{"formula": "RbHg2O2I", "sg": "#180", "case": "at 300 K", "xc": "ML-r2SCAN", "isochoric heat capacity [MJ/(m³ K)]": 1.37}
{"formula": "BaAgYSe3", "sg": "#63", "case": "at 300 K", "xc": "ML-r2SCAN+rVV10", "lattice thermal conductivity in 100 nm grains [W/(m K)]": 1.34}
{"formula": "Sr2HfIrO6", "sg": "#12", "xc": "ML-r2SCAN", "interband ε2 (2 eV)": 0.275}
{"formula": "Zn3Cu4C4", "sg": "#71", "xc": "ML-r2SCAN", "width of hyperbolic range [eV]": 0.243}